All values below are estimates from a machine-learned model of what the named method would give, not calculations or measurements. Some random noise has been added.

We report the ML-estimated r²SCAN+rVV10 relaxed work of separation for the Na (110)/Ru-terminated caesium chloride-structured RuSi (111) boundary decorated with 1.33 ML of Cl (remark: this method has passed no lab check, and failed one on pairs that react) as about 1.0 J/m².
In the ML-estimated r²SCAN+rVV10 description of an interface holding 13.8 atoms/nm² of Cl between Fe (110) and BaO-terminated cubic perovskite-structured BaSnO₃ (001) (remark: this method failed a lab check: a work of adhesion's change between two substrates), the relaxed separation energy per unit area is 0.3 J/m².
At the ML-estimated r2SCAN level, the work of separation after relaxation for In (101) on ZrO₂ (111) (baddeleyite type) with 3.4e14 N atoms per square centimetre where the two meet (remark: not checked against measurements) is 0.4 J/m².
For the RuAl (110)/Al₂O₃ (100) (β-gallia type) junction incorporating B at 4.1 atoms per nm² (remark: not checked against measurements), ML-estimated r2SCAN gives the interfacial work of separation as about 0.3 J/m².
For Al₃Sc (111) bonded to FeB-structured TiSi (001) with 0.40 ML of Al in between (remark: not checked against measurements), ML-estimated r2SCAN gives the relaxed work of separation (impurity left on the energetically preferred surface) as 1.90 J/m².
The ML-estimated r²SCAN+rVV10 result for the work of separation after relaxation of Al₃Sc (111) on Zr-terminated aluminium diboride-structured ZrB₂ (0001) with 2.7 atoms/nm² of C trapped beneath the film (remark: this method has passed no lab check, and failed one on pairs that react) is 3.6 J/m².
We report the ML-estimated r2SCAN work of separation after relaxation for Cu (111) bonded to Al₂O₃ (112̄0) (corundum type) with a sheet density of 2.8e14 S atoms per cm² in between (remark: not checked against measurements) as 0.5 J/m².
What does ML-estimated r2SCAN give for the relaxed separation energy per unit area of RuAl (110) deposited over Mg at an areal density of 10.8 nm^-2 on Re-terminated rhenium diboride-structured ReB₂ (0001) (remark: not checked against measurements)? 2.75 J/m².
